Surrogate-model predictions for real and hypothetical materials

[ML-r2SCAN with HSE06's shift] amorphous Al47Y37Si16 oxide (remark: a learned potential made the glass; this method failed a lab check): estimated Tauc gap = 5.98 eV
[ML-r2SCAN+rVV10] W2C (111) (ζ-Fe2N type) with a Pb (001) overlayer (remark: this method failed a lab check): work of separation = 1.97 J/m²